Read every value below as a machine-learned estimate of what the stated method would give, not as a calculation or measurement. Some random noise has been added.

The ML-predicted r2SCAN+rVV10 number for the relaxed interfacial work of separation of Nb(110)/rock salt-type HfN(110) with H at 11.6 atoms per nm² between film and substrate (remark: this method has passed no lab check, and failed one on pairs that react) is about 2.37 J/m².
ML-predicted HSE06 puts the binding energy (drop in energy from two distant neutral defects to one neutral pair) for Sc at a site normally held by Sn and the Nb interstitial in adjacent positions in the litharge-type SnO lattice at about 0.21 eV.
For the relaxed separation energy per unit area of the Cu(111)/tugarinovite-type MoO2(010) junction incorporating C at an areal density of 8.7 nm^-2 (remark: not checked against measurements), ML-predicted r2SCAN yields 0.2 J/m².
For reference, the ML-predicted HSE06 total neutral-cluster binding energy for a vacancy with one In and three Al on neighbouring lattice sites in germanium is 2.8 eV.
Estimated cluster binding energy (isolated neutral vacancy and dopants minus the neutral cluster) for the vacancy-centred Te4V cluster in Si (ML-predicted HSE06): 11.14 eV.
What does ML-predicted HSE06 give for the binding energy (cost of moving the two defects far apart, all species neutral) of the first-neighbour pair formed by the C_Ge substitutional defect and Be substituting for Ge in germanium? 0.1 eV.
With ML-predicted HSE06, the interstitial binding energy (relative to the existing neutral cluster and a distant neutral interstitial, positive if bound) for the Cu interstitial bound to a vacancy decorated with two Ga on adjacent substitutional sites in silicon is 3.1 eV.
The ML-predicted HSE06 number for the pair dissociation energy (energy needed to split the neutral pair into isolated neutral defects) of the nearest-neighbour configuration of one Mg atom in place of a host Si atom and the Pt interstitial in silicon is 3.3 eV.
For the Se_Si substitutional defect at the interface between TaSi2 (CrSi2 type) and SiGe(110) (remark: an idealized interface), we find the ML-predicted r2SCAN dopant segregation energy (best interface site relative to the semiconductor interior, negative if the interface is preferred) to be about -1.8 eV.
Entry for the amorphous Y2O3/SiGe(001) interface with Be substituting for Si (remark: an idealized interface; a learned potential made the glass): ML-predicted r2SCAN segregation energy (best interface site versus semiconductor bulk, negative values favour pile-up) = -1.2 eV.
According to ML-predicted HSE06, the binding energy (drop in energy from two distant neutral defects to one neutral pair) for the 1NN complex of the Pd interstitial with a single Ba atom replacing B in bulk hexagonal BN equals about 5.1 eV.
Applied to an interstitial Pd atom and Hf at a site normally held by Ge in adjacent positions in the Ge (Fd-3m) lattice, ML-predicted HSE06 gives the binding energy (energy released when two neutral defects form a neutral pair) as 1.2 eV.
At the ML-predicted r2SCAN level, the segregation energy (negative when the best interface site is more stable than a site inside the semiconductor) for the YPb2/Si(001) interface with Mg occupying one Si site (remark: an idealized interface) is -2.3 eV.
Next is N on a host lattice site at the interface between Sb (arsenic type) and SiGe(110) (remark: an idealized interface), where ML-predicted r2SCAN puts the segregation energy per dopant atom at -1.59 eV.
Our ML-predicted r2SCAN estimate of the segregation energy (energy change on moving the dopant from inside the semiconductor to its most stable interface site) for the H_i defect placed at the La-on-Si(111) interface (remark: an idealized interface) is -2.2 eV.
Modelling one Zn atom in an interstitial position at the buried interface of SrSi-covered Si(110) (remark: an idealized interface) with ML-predicted r2SCAN, one finds that the segregation energy (minimum dopant energy over interface sites minus its energy within the semiconductor) is -2.5 eV.
